crystal & space group & system & method & remark & result \\
\hline
NiPt3Al4 & R3 & - & ML-PBEsol + SOC & - & ρ(300 K) 29 μΩ cm \\
CdZn$_{7}$S$_{8}$ & F-43m, No. 216 & (110) surface, from the bulk band edges & ML-HSE06 hybrid DFT & - & ionization potential (IP) 6.7 eV \\
Hf$_{4}$FeCoPdRh & Cm, No. 8 & (021) surface & ML-r2SCAN meta-GGA & - & electron work function 3.8 eV \\
C$_{22}$H$_{40}$N$_{14}$S$_{4}$ & P-1, No. 2 & - & ML-r²SCAN+rVV10 & - & conduction-band effective mass 7 m_e \\
vanadium disilicide & I4/mmm, No. 139 & (110) surface & ML-r2SCAN meta-GGA & - & H adsorption energy (r2SCAN) -0.2 eV \\
Ho$_{2}$MgTiO$_{6}$ & P2$_{1}$/c, No. 14 & - & ML-r2SCAN meta-GGA & - & lattice contribution to the thermal conductivity at 300 K (directional average, single isotope per element, r2SCAN + BTE) 5 W/m-K \\
amorphous Ga$_{9}$As$_{49}$Te$_{17}$Se$_{25}$ (at.%) & - & - & an ML model of a learned potential & - & density 4.8 g/cm³ \\
Zn4CrFe2S8 & R3m & - & ML-r2SCAN meta-GGA & - & conduction-band effective mass 5 m_e \\
Sc5Cu4Al & Pccm & - & ML-r2SCAN meta-GGA & - & shear modulus μ 44 GPa \\
strontium monoselenide & Fm-3m, No. 225 & - & ML-r²SCANh & - & static dielectric constant κ 10 \\
amorphous Ge$_{12}$As$_{23}$S$_{65}$ (at.%) & - & - & an ML model of a learned potential & - & density 2.7 g/cm³ \\
amorphous TiO$_{2}$–SiO$_{2}$–Al$_{2}$O$_{3}$ (54.4 mol% TiO$_{2}$, 34.4 mol% SiO$_{2}$, 11.1 mol% Al$_{2}$O$_{3}$) & - & - & ML-r2SCAN meta-GGA & a learned potential made the glass & predicted energy gap including band tails 3.0 eV \\
CaYCuSe$_{3}$ & Cmcm, No. 63 & Ca self-interstitial & ML-r²SCAN with HSE06 band edges & further charges may be stable & charge-state transition level (0/+1) referenced to the VBM 1.9 eV \\
film of AgMg(110) on Ti-terminated tetragonal perovskite-structured PbTiO$_{3}$(100) & - & - & ML-r²SCAN+rVV10 with HSE06 band edges & - & barrier height Φ$_{Bn}$ 0.4 eV \\
Sm$_{3}$CuO & Cmcm, No. 63 & (001) surface & ML-r2SCAN meta-GGA & - & electron work function 2.7 eV \\
Ta$_{2}$Se$_{3}$(10-1) (P2$_{1}$/m) with an Ag$_{2}$BaGeS$_{4}$(100) (I-42m) overlayer, coincidence cell 2 & - & - & ML-r²SCAN+rVV10 & this method failed a lab check & work of interfacial separation 0.4 J m⁻² \\